Surrogate-model predictions for possibly hypothetical materials (not first-principles results):

## CdRb2As2O7 in Pnma, orthorhombic
ML-r2SCAN shifted to the HSE06 gap results
predicted onset energy in excess of the band gap E_g: 0.685 eV

## C13H14Br2Ti in C2/c, monoclinic
ML-r2SCAN+rVV10 shifted to the HSE06 gap results
predicted onset energy in excess of the band gap E_g: 0.044 eV

## FeSn3O8H in P21/c, monoclinic
ML-r2SCAN+U shifted to the HSE06 gap results
predicted onset energy in excess of the band gap E_g: 0.433 eV

## AuYGeSe3 in Cmcm, orthorhombic
ML-r2SCAN shifted to the HSE06 gap results
predicted onset energy in excess of the band gap E_g: 0.640 eV

## PH5 in Pbcm, orthorhombic
ML-r2SCAN+rVV10 shifted to the HSE06 gap results
predicted onset energy in excess of the band gap E_g: 0.460 eV

## CaAgKI4 in I-4, tetragonal
ML-r2SCAN+U+rVV10 shifted to the HSE06 gap results
predicted onset energy in excess of the band gap E_g: 0.096 eV

## NiNaPO4 in P-1, triclinic
ML-r2SCAN+U shifted to the HSE06 gap results
predicted onset energy in excess of the band gap E_g: 0.098 eV

## LaSeI in Pbca
ML-r2SCAN+rVV10 shifted to the HSE06 gap results
predicted onset energy in excess of the band gap E_g: 0.243 eV

## Si3BiSbS5O2 in Cc, monoclinic
ML-r2SCAN+rVV10 shifted to the HSE06 gap results
predicted onset energy in excess of the band gap E_g: 0.145 eV

## Ni2AmY2Sb3O14 in P21/c, monoclinic
ML-r2SCAN shifted to the HSE06 gap results
predicted onset energy in excess of the band gap E_g: 0.078 eV

## La2SrP2N6 in P-1, triclinic
ML-r2SCAN shifted to the HSE06 gap results
predicted onset energy in excess of the band gap E_g: 0.575 eV

## K2RaCdF6 in P21/c
ML-r2SCAN shifted to the HSE06 gap results
predicted onset energy in excess of the band gap E_g: 0.848 eV

## PbNi3(PO4)3 in Imma
ML-r2SCAN+U shifted to the HSE06 gap results
predicted onset energy in excess of the band gap E_g: 0.060 eV

## MgAgBr3 in P-31m, trigonal
ML-r2SCAN+rVV10 shifted to the HSE06 gap results
predicted onset energy in excess of the band gap E_g: 0.328 eV

## GeH2F2 in P21, monoclinic
ML-r2SCAN+rVV10 shifted to the HSE06 gap results
predicted onset energy in excess of the band gap E_g: 0.185 eV

## Mg2OS in P63/mmc, hexagonal
ML-r2SCAN+rVV10 shifted to the HSE06 gap results
predicted onset energy in excess of the band gap E_g: 0.248 eV